Estimates, from a fitted model

ML-estimated enthalpy of formation [eV atom⁻¹]:
Co2S3O8 | -1.34
Na5Se2F | -1.64
Si3As2 | -0.12
Cs0.8Li0.2SrF3 | -3.71
NaAs | -0.40
C6S2 | 0.29
Mo4ZrK4O16 | -2.34
K2Sn3O7 (P21/m) | -1.99
strontium lutetium oxide (SrLu2O4) | -3.66
LiSn3 (I4/mcm) | -0.22
GdSn | -0.84
Zr2Sn | -0.66
OsSn2 | -0.01
La3Tl11 | -0.35
Sr2SeO4 | -2.48
MnAl6PtCo3O15 | -2.57
Fe2Cs3Cl7 | -1.79
O4Pd2S | -0.98
copper(II) iodide (CuI2) | -0.23
Pd3Ge | -0.49
NaSO3 | -1.82
LaRbP2I10 | -0.76
SnSe3O8 | -1.09
Ce6Sb | -0.43